ML estimates for possibly hypothetical materials (not simulated directly):

We ran ML-r2SCAN meta-GGA on amorphous Zn60B21N19 (remark: a learned potential made the glass; the modulus is about 15% above a fully relaxed glass's) and found that its Young's modulus is 82 GPa.

When a substitutional La impurity at the Ca site (La_Ca) in orthorhombic Ca2Si (Pnma, No. 62) (in the growth that favours it most) is calculated with ML-r²SCAN with HSE06 band edges (remark: further charges may be stable), the formation energy with Fermi level in mid gap is 0.0 eV.